Estimates, from a fitted model

# ML-estimated band gap [electronvolts]; ML-estimated fusion temperature [kelvin]; ML-estimated formation enthalpy [eV per atom]
K$_{3}$Tl$_{2}$Cl$_{9}$: 3.08 614 -1.48
Se$_{0.05}$S$_{0.95}$: 2.56 359 -0.02
In$_{0.5}$Al$_{0.5}$Te$_{1.88}$: 1.32 984 -0.44
Ba$_{2}$SnTe$_{2}$S$_{2}$: 1.45 1297 -1.47
Tl$_{4}$Ba$_{0.1}$Ca$_{0.9}$I$_{6}$: 2.88 705 -0.93
Sr3Cd6Ga2Te4S20: 2.26 1008 -0.79
NaSm(PO$_{3}$)$_{2}$: 6.00 1345 -2.94
La$_{3.96}$Pr$_{0.04}$S$_{7}$: 2.44 1949 -2.34
Cu$_{2.06}$Zn$_{1.02}$Ge$_{0.57}$Si$_{0.3895}$Sn$_{0.0205}$Se$_{4}$: 1.55 1169 -0.47
GaAs$_{0.54}$P$_{0.46}$: 1.97 1463 -0.46
NaLi$_{2}$AlV$_{2}$O$_{8}$: 3.42 1231 -2.63
Dy2.55Sm0.45Al0.5SbS7: 1.93 1470 -1.73
Sr$_{3}$Er$_{2}$(PS$_{4}$)$_{4}$: 3.14 1223 -1.33
BiOBr$_{0.84}$I$_{0.16}$: 2.15 891 -1.15
Cd$_{0.01}$Be$_{0.99}$Se: 3.97 2130 -0.93
AgGa$_{0.95}$In$_{0.05}$SiS$_{4}$: 3.35 1145 -0.75
Lu0.96In0.04Br3: 4.86 1156 -2.09
Dy$_{1.28}$Mn$_{0.72}$S$_{3}$: 2.16 1768 -1.87
CaSc$_{2}$Se$_{4}$: 1.84 1705 -1.99
Ba$_{2}$Nb$_{2}$SnBi$_{2}$O$_{12}$: 3.06 1557 -2.45
Ca$_{2}$P$_{2}$S$_{7}$: 3.40 1059 -1.15
SrZr0.08Ti0.92SiO5: 3.58 1707 -3.33
CeCd$_{3}$As$_{3}$: 0.39 1271 -0.58
Si$_{0.98}$Sn$_{0.02}$O$_{2}$: 7.97 1503 -3.11